Cd₂Cr₃IrSe₈ [No. 212], Zn atom occupying a Cr lattice site (Zn_Cr) / ML-DFT-HSE06 (remark: further charges may be stable) / transition level ε(+1/0) measured from the VBM: 0.11 eV